Estimates for ideal, clean interfaces

When a Fm-3m Ir2P (110)/I4/m Ga2Te5 (101) stack is calculated with estimated r2SCAN+rVV10 (remark: this method failed a lab check: work of separation), the interfacial work of separation is 1.73 J/m2.